A fitted model's guesses for real and hypothetical materials (not calculations).

Compound, Symmetry, Case, Functional, Remark, Result
ML Bi2Se3 supported on Ag(111), -, -, ML-r2SCAN+rVV10 with HSE06 band edges, this method failed a lab check, electron Schottky barrier -0.89 eV
a-Hf0.9P0.1O2.05/GaN, -, -, ML-r2SCAN with hybrid band edges, a learned potential made the glass; this method failed a lab check, conduction band lineup (Hf0.9P0.1O2.05 measured from GaN) 2.19 eV
Pt2HfGe, Pmm2, -, ML-r2SCAN meta-GGA, -, estimated band-gap energy 0.00 eV
amorphous Si51Ti29Ge20 oxide, -, -, ML-r2SCAN with HSE06's shift, a learned potential made the glass; this method failed a lab check, estimated band gap energy by the Tauc method 4.81 eV
lead hafnium oxide PbHfO3, I4/m, "(110) surface, from the bulk band edges", ML-r2SCAN meta-GGA, -, ionization energy 5.22 eV
CsFeC2O6 (0001), R-3, -, an ML model of the study of adsorption in HSE06 (starting from r2SCAN's structures), -, adsorption energy E_ads of NH3 calculated with the HSE06 hybrid functional -0.66 eV
Fe3Sc9Mg6YCa4, P4/mmm, -, ML-r2SCAN meta-GGA, -, rigidity modulus 23.2 GPa
barium aluminum iron fluoride Ba2Al2FeF12, P-1, -, ML-r2SCAN+U, -, rigidity modulus 32.5 GPa
calcium zirconium nitride Ca4ZrN4, P-1, "(101) surface, from the bulk band edges", ML-r2SCAN meta-GGA, -, ionization energy 2.48 eV
Nb in Ir at 900 K, -, -, ML-r2SCAN meta-GGA, -, free energy of solute segregation to grain boundaries -0.31 eV
barium vanadium oxide Ba2V2O7, Fd-3m, interstitial Cu atom, "an ML model of the study of a defect (r2SCAN, against HSE06's band edges, with one trapped carrier's self-interaction removed)", further charges may be stable, "defect formation energy (DFE) with EF at the center of the band gap, under defect-favoring growth conditions 0.40 eV"
lanthanum zinc nitride La6Zn2N, Cm, -, ML-r2SCAN meta-GGA, -, formation energy -0.47 eV atom⁻¹
BAs(001) covered by HfCo2, -, -, ML-r2SCAN with HSE06 band edges, this method failed a lab check, electron Schottky barrier 1.14 eV
Ta-Mn-Ru compound Ta3MnRu4, Pmmm, "neutral Ta monovacancy, Ta-rich", ML-r2SCAN meta-GGA, -, formation energy 2.20 eV
monolayer SnS2 on Cr(110), -, -, ML-r2SCAN+rVV10 with HSE06 band edges, this method failed a lab check, electron Schottky barrier 0.99 eV
thallium indium oxide TlInO3, P-1, -, ML-r2SCANh, without LO-TO splitting, highest optical phonon frequency at Γ 599 cm^-1
sodium lanthanum neptunium oxide Na2LaNpO6, P1, -, ML-r2SCAN meta-GGA, -, electron band mass 38 m0
amorphous SiO2/HfO2 interface modified by an oxide layer of 75 at.% Mo and 25 at.% Ta on a cation basis, -, -, ML-r2SCAN meta-GGA, a learned potential made the glass; this method failed a lab check; the HfO2 is largely crystalline, Vt shift -0.265 V
LiP4N7, Pmn2_1, -, ML-r2SCAN meta-GGA, -, K0 118 GPa
cubic Ag(111)/trigonal La2O2Se(01-11), -, -, ML-r2SCAN+rVV10, this method failed a lab check, W_sep 0.80 J m⁻²
Cr-Rh-Ir compound CrRhIr3, Cm, (130) surface, ML-r2SCAN meta-GGA, -, surface energy γ 2.75 J m⁻²
sodium lithium tantalum oxide NaLi6TaO6, R-3m, -, ML-r2SCAN meta-GGA, -, electron band mass 2.25 m0
cobalt germanide Co4Ge, R-3m, (01-111) surface, ML-r2SCAN meta-GGA, -, r2SCAN-calculated nitrogen adsorption energy ΔE_N -0.64 eV
strontium mercury iodide Sr2HgI4, R-3m, (0001) surface, ML-r2SCAN+rVV10, -, surface energy γ 0.07 J m⁻²